Neither calculated nor measured, every value below is a machine-learned model's estimate of what the named method would find. Some random noise has been added.

This section concerns As at a site normally held by Si directly beside Hf at an interstitial site in Si3N4 (P63/m), whose neutral-pair binding energy (positive when the pair is more stable than its separate neutral parts) in ML-predicted HSE06 is 1.4 eV.
Result for the Sr_Ge substitutional defect and Ag substituting for Ge on neighbouring sites in germanium, ML-predicted HSE06 level, binding energy (energy released when two neutral defects form a neutral pair): 1.9 eV.
We report the ML-predicted HSE06 defect binding energy (pair and separate parts all uncharged, positive means bound) for a defect pair in Ge (Fd-3m) with substitutional Zr next to Mo on a host lattice site as 1.92 eV.
At the ML-predicted HSE06 level, the sequential binding energy (energy with which the preformed neutral cluster holds one further neutral interstitial) for the vacancy-dopant cluster BiV in Ge (Fd-3m) with the Ru interstitial attached is 2.9 eV.
The ML-predicted HSE06 prediction for the interstitial-to-cluster binding energy of Ru at an interstitial site attached to a vacant site bordered by one As in substitutional positions in silicon (remark: all defects neutral) is about 3.57 eV.
The predicted pair binding energy (neutral charge states, negative if unbound) for the nearest-neighbour pair of one Mo atom in an interstitial position and interstitial Mn in InP, using ML-predicted HSE06, is about 2.5 eV.
Applied to an interface holding Cl impurities at 8.2e14 cm⁻² between Rh(111) and rutile-type OsO2(101) (remark: this method has passed no lab check, and failed one on pairs that react), ML-predicted r2SCAN+rVV10 gives the relaxed work of separation (cost per unit area of detaching the film, with the impurity on the more favourable face) as 1.1 J/m².
The ML-predicted HSE06 result for the neutral-state binding energy of the Te monovacancy with W occupying one Cd site as its nearest neighbour in zinc-blende CdTe is -0.02 eV.
Next is Co(0001) in contact with CrB-type VB(111) across an interface containing 5.7 atoms/nm² of N (remark: this method has passed no lab check, and failed one on pairs that react), where ML-predicted r2SCAN+rVV10 puts the work of separation at about 3.44 J/m2.
Density functional theory with ML-predicted HSE06 puts the binding energy for a single Ca atom replacing Ge and Fe on the Si sublattice on neighbouring sites in SiGe, ordered as zinc blende (the real alloy is random) (remark: all defects neutral) at 1.8 eV.
